ML-r2SCAN predicts that BaMg2CrTe2O12 (P2) (at 300 K) has a lattice contribution to thermal conductivity in the isotopically pure limit of 4 W/mK.
ML-HSE06 predicts that MoCuF6 (01-12) (#148) (from the bulk band edges) has an IP of 8.1 eV.
ML-r2SCAN predicts that a neutral O vacancy in Sr2FeAlO6 (P21/c) (O-rich) has a defect formation energy of 1.3 eV.
ML-r²SCAN and r²SCAN+rVV10 predicts that WOCl4 (#79) has an εs of 6.3.